Calculated results with some random noise added

bixbyite In2O3, F on O's site next to Mo on In's site by approximate HSE06 => binding energy associated with F_O(+1) + Mo_In(+2) → F_O–Mo_In(+3) -0.73 eV
4H-SiC, B_Si substitution next to sulfur substituting for carbon by approximate HSE06 => binding energy (positive if they attract) (between neutral defects) 4.49 eV
HfZrO4 in Pc, one Al atom in place of a host Hf atom as a nearest neighbour of La on the Hf sublattice, an ordered alloy by approximate HSE06 (remark: the host may rearrange around Al_Hf–La_Hf(+2); the host may rearrange around Al_Hf(+1); the host may rearrange around La_Hf(+1)) => fixed-charge binding energy for Al_Hf(+1) + La_Hf(+1) → Al_Hf–La_Hf(+2) 0.73 eV
hexagonal La2O3 in P-3m1, substitutional aluminum on the lanthanum sublattice paired with strontium in place of one lanthanum atom by approximate HSE06 (remark: the host may rearrange around Al_La–Sr_La(+1)) => +1/0 ionization level above the VBM 0.4 eV
monoclinic HfO2, one O atom in an interstitial position and Zr occupying one Hf site on neighbouring sites by approximate HSE06 => binding energy when E_F lies at the conduction band's bottom -0.29 eV
zinc-blende GaAs in F-43m, one Te atom in place of a host As atom paired with a single As atom replacing Ga at nearest-neighbour distance by approximate HSE06 (remark: at or just beyond a band edge in HSE06) => CBM-referenced depth of ε(+2/+1) 0.9 eV
β-Ga2O3, Sn on Ga's site next to a vacancy of O by approximate HSE06 => binding energy associated with Sn_Ga(+1) + v_O(0) → Sn_Ga–v_O(+1) 0.35 eV